ML-r2SCAN+rVV10 gives monolayer WSi2N4 on Pd(110) an ideal work of separation (unrelaxed) of 0.77 J/m2.
ML-r2SCAN+rVV10 predicts that melt-quenched amorphous SiMgZrYOxNy (Si:Mg:Zr:Y = 59:33:4:4, O:N = 85:15) (remark: a learned potential made the glass) has a formation energy of -2.74 eV per atom.